Values estimated by a neural network for real and hypothetical materials (not first-principles results).

With ML-r2SCAN with HSE06 band edges, we obtain for a NbCr2/6H-SiC(0001) stack (remark: this method failed a lab check) an Ec − EF at the interface of 1.01 eV.
With ML-r2SCAN with HSE06 band edges, we obtain for a Ti3Pt5/Ge(110) stack (remark: this method failed a lab check) an Ec − EF at the interface of 0.56 eV.
With ML-r2SCAN with HSE06 band edges, we obtain for VPt2 on InP(001) (remark: this method failed a lab check) an Ec − EF at the interface of 0.43 eV.
With ML-r2SCAN with HSE06 band edges, we obtain for ErAs on 6H-SiC(000-1) (remark: this method failed a lab check; 4f levels left out) an Ec − EF at the interface of 2.51 eV.
With ML-r2SCAN with HSE06 band edges, we obtain for an YRh5/AlP(001) stack (remark: this method failed a lab check) an Ec − EF at the interface of 0.63 eV.
With ML-r2SCAN with HSE06 band edges, we obtain for a LuSi/β-Ga2O3(-201) stack (remark: this method failed a lab check) an Ec − EF at the interface of -0.28 eV.
With ML-r2SCAN with HSE06 band edges, we obtain for BeAu on Ge(111) (remark: this method failed a lab check) an Ec − EF at the interface of 0.71 eV.
Calculations on a Nb3Pt/GaN(0001) stack with ML-r2SCAN with HSE06 band edges (remark: this method failed a lab check) yield an Ec − EF at the interface of 0.62 eV.
With ML-r2SCAN with HSE06 band edges, we obtain for a PdAs2/AlGaN2(000-1) stack (remark: this method failed a lab check) an Ec − EF at the interface of 2.85 eV.
With ML-r2SCAN with HSE06 band edges, we obtain for a Na/N-terminated diamond(100) stack (remark: this method failed a lab check) an Ec − EF at the interface of 3.14 eV.
Calculations on a PtCoO2/AlP(001) stack with ML-r2SCAN with HSE06 band edges (remark: this method failed a lab check) yield an Ec − EF at the interface of 1.02 eV.
With ML-r2SCAN with HSE06 band edges, we obtain for HfRh on ZnSe(001) (remark: this method failed a lab check) an Ec − EF at the interface of 0.88 eV.
Calculations on a Ti5Si3/ZnO(000-1) stack with ML-r2SCAN with HSE06 band edges (remark: this method failed a lab check) yield an Ec − EF at the interface of 0.14 eV.
Calculations on an YPd3/AlGaN2(10-10) stack with ML-r2SCAN with HSE06 band edges (remark: this method failed a lab check) yield an Ec − EF at the interface of 1.99 eV.
With ML-r2SCAN with HSE06 band edges, we obtain for WGe2 on Si(001), with segregated P (remark: this method failed a lab check) an Ec − EF at the interface of 0.42 eV.
With ML-r2SCAN with HSE06 band edges, we obtain for a TiAl3/3C-SiC(110) stack (remark: this method failed a lab check) an Ec − EF at the interface of 0.57 eV.
Calculations on a Zr2Cu/InGaAs2(110) stack with ML-r2SCAN with HSE06 band edges (remark: this method failed a lab check) yield an Ec − EF at the interface of -0.13 eV.
With ML-r2SCAN with HSE06 band edges, we obtain for an ErSi/3C-SiC(100) stack (remark: this method failed a lab check; 4f levels left out) an Ec − EF at the interface of 0.50 eV.
Calculations on a ZrAs/H-terminated diamond(110) stack with ML-r2SCAN with HSE06 band edges (remark: this method failed a lab check) yield an Ec − EF at the interface of 4.86 eV.
With ML-r2SCAN with HSE06 band edges, we obtain for a HfSi2/AlGaN2(0001) stack (remark: this method failed a lab check) an Ec − EF at the interface of 0.94 eV.
With ML-r2SCAN with HSE06 band edges, we obtain for a Pt2Si/ZnO(10-10) stack (remark: this method failed a lab check) an Ec − EF at the interface of -0.06 eV.
Calculations on a Pd3Pb/β-Ga2O3(100) stack with ML-r2SCAN with HSE06 band edges (remark: this method failed a lab check) yield an Ec − EF at the interface of 0.52 eV.
With ML-r2SCAN with HSE06 band edges, we obtain for a Rh2P/InP(110) stack (remark: this method failed a lab check) an Ec − EF at the interface of 0.29 eV.
Calculations on a MgEr/AlN(000-1) stack with ML-r2SCAN with HSE06 band edges (remark: this method failed a lab check; 4f levels left out) yield an Ec − EF at the interface of 1.74 eV.